Machine-learning estimates for known or invented materials (not first-principles results)

Ga9Ge3As8P4 (Fmm2) / ML-r²SCAN / free-carrier plasma frequency: 2.25 eV
Ga2CuAsS2 (I-4m2), V_S / ML-DD-RSH-CAM (remark: further charges may be stable) / (−/0) thermodynamic transition level above the valence band edge: 1.12 eV
Y2Te2S (R-3m), (11-23) surface / ML-r²SCAN+rVV10 / ionization potential: 5.27 eV
Ag3ZnSr4 (Pmm2) / ML-r²SCAN / E_f: -0.25 eV atom⁻¹
WSe3(20-1) (P21/m) / ML-r²SCAN+rVV10 / specific surface energy: 0.20 J/m²
Ba2Zr2Hg2O (P-3m1), (0001) surface / ML-r²SCAN / electron work function: 2.26 eV
MnSr2Te3(101) (Pnma) / ML-r²SCAN+rVV10 / ionization potential: 4.22 eV
film of Mo3Ge (110) on Si2N2O (010) / ML-r²SCAN+rVV10 with HSE06 band edges (remark: this method failed a lab check) / electron Schottky barrier: 3.84 eV